Surrogate-model predictions

Within ML-HSE06, the Ga-on-N substitution and Se occupying one N site on neighbouring sites in wurtzite AlN is found to have a fixed-charge binding energy for Ga_N(+2) + Se_N(+1) → Ga_N–Se_N(+3) of -0.31 eV.

The La_Ga-Mn_i pair in wurtzite GaN [P63mc] was studied in estimated HSE06, where its binding energy (positive if they attract) (between neutral defects) equals 0.23 eV.

Within ML-estimated HSE06, a nearest-neighbor pair of a nitrogen interstitial and an extra, interstitial iron atom in HfO2 [Pca21] is found to have a binding energy evaluated at the host's own trapped hole's level of -2.6 eV.

The In_Si-Re_Si complex in c-Si was studied in ML-predicted HSE06, where its binding energy when E_F lies at the conduction band's bottom equals 0.83 eV.